Machine-learning estimates, not calculations

Formula & Theory & Remark & Result \\
\hline
tetragonal SrTiN$_{2}$(001) deposited on rhombohedral Sr$_{3}$P$_{2}$O$_{8}$(0001) & estimated r2SCAN+rVV10 & - & separation work 0.71 J m-2 \\
face-centered cubic Pb(100) deposited on tetragonal Nb$_{3}$B$_{2}$(111) & estimated r2SCAN+rVV10 & - & separation work 2.34 J m-2 \\
R-3m Sb(0001) on P-421c Pd4S(100) & estimated r2SCAN+rVV10 & - & separation work 1.98 J m-2 \\
rhombohedral Bi$_{3}$Se$_{4}$(0001) deposited on monoclinic Ba$_{2}$Bi$_{2}$O$_{5}$(10$\bar{1}$) & estimated r2SCAN+rVV10 & this method failed a lab check: work of separation & separation work 0.27 J m-2 \\
RuAl(110) on top of anti-rutile-type Ti$_{2}$N(101) & estimated r2SCAN+rVV10 & this method has passed no lab check, and failed one on pairs that react & ideal work of separation (W$_{sep}$) 3.62 J m-2 \\
P63/mmc Ti3SiC2(0001) on P6/mmm ZrB2(10-11) & estimated r2SCAN+rVV10 & - & separation work 3.97 J m-2 \\
Sr(111) on top of ZrO$_{2}$(111) (baddeleyite type) & estimated r2SCAN+rVV10 & this method failed a lab check: a work of adhesion's change between two substrates & ideal work of separation (W$_{sep}$) 0.96 J m-2 \\
rhombohedral perovskite LaCuO$_{3}$(01$\bar{1}$2) deposited on bct In(001) & estimated r2SCAN+rVV10 & - & separation work 3.32 J m-2 \\
cubic LaZn(110) deposited on trigonal Sb$_{2}$Te(0001) & estimated r2SCAN+rVV10 & - & separation work 1.28 J m-2 \\
P63/mmc Dy(0001) on Pm-3m TmIn3(100) & estimated r2SCAN+rVV10 & - & separation work 2.34 J m-2 \\
face-centered cubic Pt(111) deposited on hexagonal close-packed Os(10$\bar{1}$0) & estimated r2SCAN+rVV10 & - & separation work 5.17 J m-2 \\
I41/amd YSi2(001) on Fd-3m MgCu2(110) & estimated r2SCAN+rVV10 & - & separation work 2.72 J m-2 \\
Ir(111) on YAlO3(010) (orthorhombic perovskite structure) & estimated r2SCAN+rVV10 & this method failed a lab check: a work of adhesion's change between two substrates & ideal work of separation (W$_{sep}$) 2.21 J m-2 \\
hexagonal Tc(10$\bar{1}$1) deposited on anti-ThCr2Si2-type Gd$_{2}$BiO$_{2}$(103) & estimated r2SCAN+rVV10 & - & separation work 2.75 J m-2 \\
tetragonal Y$_{2}$BiO$_{2}$(001) deposited on cubic MnSe(100) & estimated r2SCAN+rVV10 & this method failed a lab check: work of separation & separation work 1.83 J m-2 \\
Fm-3m Ac(111) on P63/mmc Os(10-10) & estimated r2SCAN+rVV10 & - & separation work 3.86 J m-2 \\
P42/mnm MgTa2O6(100) on R-3m AgInO2(01-12) & estimated r2SCAN+rVV10 & - & separation work 0.76 J m-2 \\
MgCu2-type ScNi$_{2}$(110) deposited on tetragonal CuInS$_{2}$(101) & estimated r2SCAN+rVV10 & this method failed a lab check: work of separation & separation work 2.69 J m-2 \\
tetragonal BaNb$_{7}$O$_{9}$(001) deposited on hexagonal Ta$_{2}$GaC(0001) & estimated r2SCAN+rVV10 & - & separation work 2.03 J m-2 \\
orthorhombic Fe$_{3}$C(010) deposited on trigonal IrGe$_{4}$(0001) & estimated r2SCAN+rVV10 & - & separation work 3.32 J m-2 \\
monoclinic As$_{2}$Te$_{3}$(100) deposited on MoSi2-type OsAl$_{2}$(001) & estimated r2SCAN+rVV10 & - & separation work 0.81 J m-2 \\
P63/mmc Dy(0001) on P63/mmc Mo2GaC(10-12) & estimated r2SCAN+rVV10 & - & separation work 3.6 J m-2 \\
AlB2-type YbSi$_{2}$(11$\bar{2}$0) deposited on cubic NbO(100) & estimated r2SCAN+rVV10 & - & separation work 2.91 J m-2 \\
tetragonal LaCuOSe(100) deposited on polar orthorhombic ZrO$_{2}$(110) & estimated r2SCAN+rVV10 & - & separation work 1.41 J m-2 \\